These calculated values have been blurred a little, so none is exact.

We report the approximate DFT-r2SCAN E_seg at the most stable site for a solid solution of scandium in aluminum at a temperature of 600 K as -0.7 eV.
The value we adopt for the approximate dielectric-dependent hybrid + SOC conduction band discontinuity ΔE_c (positive if higher in the second layer) of the junction between β-(AlₓGa₁₋ₓ)₂O₃ (x = 0.375) and β-(AlₓGa₁₋ₓ)₂O₃ (x = 0.75), pseudomorphic on β-Al₁.₅Ga₀.₅O₃(2̄01) is about 0.7 eV.
For substitutional Zr on the Sc site complexed with substitutional N on the O site in cubic scandium(III) oxide, the ε(+/0) − E_v expected from approximate PBE0 is 1.80 eV.
Density functional theory with approximate DFT-HSE06 puts the metastable E_c − ε(−/2−) for substitutional Ga on the Ti site complexed with substitutional Ga on the Ti site in rutile (titania) (remark: sensitive to the host's soft mode; Ga_Ti–Ga_Ti can rearrange into a lower defect) at 3.13 eV.
